Surrogate-model predictions

| crystal | theory | remark | ideal work of separation [J/m2] |
|---|---|---|---|
| InP(100) (F-43m) deposited on ThOS(001) (P4/nmm) | surrogate r2SCAN+rVV10 | - | 0.8 |
| TbZn(100) (Pm-3m) deposited on ZnS(100) (F-43m) | surrogate r2SCAN+rVV10 | this method failed a lab check: work of separation | 2.8 |
| Co<sub>2</sub>FeAl(110) (Fm-3m) deposited on Pd<sub>7</sub>Se<sub>2</sub>(001) (P2<sub>1</sub>/c) | surrogate r2SCAN+rVV10 | - | 3.1 |
| Sn(101) (I4<sub>1</sub>/amd) deposited on Nb(110) (Im-3m) | surrogate r2SCAN+rVV10 | - | 2.9 |
| Pnma Ni2Ge(100) on Fd-3m Ca2Ta2O7(100) | surrogate r2SCAN+rVV10 | this method failed a lab check: work of separation | 1.1 |
| Ni<sub>3</sub>C(01-12) (R-3c) deposited on PtIn<sub>2</sub>(111) (Fm-3m) | surrogate r2SCAN+rVV10 | - | 2.8 |
| PdGa(100) (P2<sub>1</sub>3) deposited on SrZrN<sub>2</sub>(10-14) (R-3m) | surrogate r2SCAN+rVV10 | this method failed a lab check: work of separation | 1.6 |
| InSe(0001) (P-6m2) deposited on LaOS(110) (Cmce) | surrogate r2SCAN+rVV10 | - | 0.4 |
| Rh(111) deposited on Al-terminated Ti<sub>2</sub>AlC(0001) | surrogate r2SCAN+rVV10 | this method has passed no lab check, and failed one on pairs that react | 5 |
| LiPd(0001) (P-6m2) deposited on Ca<sub>5</sub>P<sub>3</sub>O<sub>12</sub>F(10-11) (P6<sub>3</sub>/m) | surrogate r2SCAN+rVV10 | this method failed a lab check: work of separation | 1.2 |
| Sc(0001) deposited on Ru-terminated RuSi(111) | surrogate r2SCAN+rVV10 | this method has passed no lab check, and failed one on pairs that react | 4.3 |
| YSF(0001) (P6<sub>3</sub>/mmc) deposited on AlAs(111)A (F-43m) | surrogate r2SCAN+rVV10 | - | 1.2 |
| Cr<sub>3</sub>C<sub>2</sub>(001) (Pnma) deposited on YB<sub>2</sub>(10-10) (P6/mmm) | surrogate r2SCAN+rVV10 | - | 5.6 |
| VIr<sub>3</sub>(110) (Pm-3m) deposited on VTc(110) (Pm-3m) | surrogate r2SCAN+rVV10 | - | 5.6 |
| Ti<sub>2</sub>AlN(10-10) (P6<sub>3</sub>/mmc) deposited on RbHoO<sub>2</sub>(0001) (R-3m) | surrogate r2SCAN+rVV10 | this method failed a lab check: work of separation | 0.5 |
| NbB<sub>2</sub>(10-11) (P6/mmm) deposited on Ho<sub>2</sub>O<sub>3</sub>(110) (Ia-3) | surrogate r2SCAN+rVV10 | this method failed a lab check: work of separation | 1.4 |
| Mo<sub>3</sub>Ga(111) (Pm-3n) deposited on HfTe<sub>2</sub>(0001) (P-3m1) | surrogate r2SCAN+rVV10 | - | 1.8 |
| InGaN<sub>2</sub>(010) (Pmc2<sub>1</sub>) [wurtzite (10-10)] deposited on BaTiO<sub>3</sub>(11-20) (R3m) | surrogate r2SCAN+rVV10 | - | 1.8 |
| I4/mmm SnF4(001) on P4mm PbTiO3(100) | surrogate r2SCAN+rVV10 | - | 0.7 |
| Ta<sub>2</sub>Si(112) (I4/mcm) deposited on Ta<sub>3</sub>B<sub>2</sub>(110) (P4/mbm) | surrogate r2SCAN+rVV10 | - | 5 |
| MoTe<sub>2</sub>(001) (P2<sub>1</sub>/m) deposited on TcP<sub>3</sub>(100) (Pnma) | surrogate r2SCAN+rVV10 | this method failed a lab check: work of separation | 0.4 |
| Ca(111) deposited on NbC(001) | surrogate r2SCAN+rVV10 | this method has passed no lab check, and failed one on pairs that react | 1.9 |
| LaRhO<sub>3</sub>(110) (Pnma) deposited on GaAs(110) (F-43m) | surrogate r2SCAN+rVV10 | - | 1.1 |
| TaIr<sub>3</sub>(111) (Pm-3m) deposited on In(110) (I4/mmm) | surrogate r2SCAN+rVV10 | - | 2.9 |
| P-6m2 NbN(10-10) on Fm-3m Al(100) | surrogate r2SCAN+rVV10 | - | 2.6 |
| Pt<sub>2</sub>Ge<sub>3</sub>(100) (Pnma) deposited on Rb<sub>2</sub>HgO<sub>2</sub>(001) (I4/mmm) | surrogate r2SCAN+rVV10 | this method failed a lab check: work of separation | 0.5 |
| Pm-3m ScRh3(110) on I4/mcm Mo5Si3(110) | surrogate r2SCAN+rVV10 | - | 4.7 |
| Fm-3m Al(100) on Pm-3m TbMg(110) | surrogate r2SCAN+rVV10 | - | 1.9 |
| Pm-3m NbO(100) on Fd-3m LaRh2(100) | surrogate r2SCAN+rVV10 | - | 3.6 |
| Pt<sub>3</sub>Sn(111) deposited on CaMoO<sub>4</sub>(001) | surrogate r2SCAN+rVV10 | this method failed a lab check: a work of adhesion's change between two substrates | 0.6 |
| NdMg<sub>2</sub>(111) (Fd-3m) deposited on Sn(110) (I4<sub>1</sub>/amd) | surrogate r2SCAN+rVV10 | - | 2.2 |
| InSiTe<sub>3</sub>(0001) (P-31m) deposited on MoTe<sub>2</sub>(0001) (P6<sub>3</sub>/mmc) | surrogate r2SCAN+rVV10 | - | 0.3 |